ML-DFT (r2SCAN) predicts that VSc3Mg2S8 in R-3m, #166 has an electron mass (in the ab plane) of 3 m_e.
ML-r²SCAN+U gives Ba2CoSbO6 in I4/mmm an electron mass (in the ab plane) of 11 m_e.
ML-DFT (r2SCAN) predicts that TlSn2P3O12 in R-3c, #167 has an electron mass (in the ab plane) of 0.6 m_e.
ML-r²SCAN+U predicts that MnEu2Si2O7 in P-421m, #113 has an electron mass (in the ab plane) of 0.5 m_e.
ML-DFT (r2SCAN) predicts that Sn5Mg2Ca3Sr5 in R-3c, #167 has an electron mass (in the ab plane) of 0.5 m_e.
ML-r²SCAN+U predicts that RhFeYO6 in P-31c, #163 has an electron mass (in the ab plane) of 2.8 m_e.
ML-DFT (r2SCAN) predicts that NaBaLaH6 in P3 has an electron mass (in the ab plane) of 1.1 m_e.
ML-DFT (r2SCAN) predicts that NaY3SiTe7 in P63 has an electron mass (in the ab plane) of 0.8 m_e.
ML-r²SCAN+U+rVV10 gives MnTlNa2Cl6 in R3, #146 an electron mass (in the ab plane) of 3 m_e.
ML-r²SCAN+U predicts that MnRb2SeO6 in P-31c, #163 has an electron mass (in the ab plane) of 4 m_e.
ML-DFT (r2SCAN) predicts that CsBS2O8 in P-3, #147 has an electron mass (in the ab plane) of 0.6 m_e.
ML-r²SCAN+U gives GdCoTeO6 in P-31c an electron mass (in the ab plane) of 6 m_e.
ML-DFT (r2SCAN) predicts that Cs2Ba10Pu2Ti3Se7O15 in P-4 has an electron mass (in the ab plane) of 26 m_e.
ML-r²SCAN+rVV10 predicts that K2FrPS4 in I-42m, #121 has an electron mass (in the ab plane) of 0.7 m_e.
ML-DFT (r2SCAN) gives ScLi3Se3 in R-3, #148 an electron mass (in the ab plane) of 1.9 m_e.
ML-DFT (r2SCAN) gives TlSbF6 in R-3, #148 an electron mass (in the ab plane) of 1.1 m_e.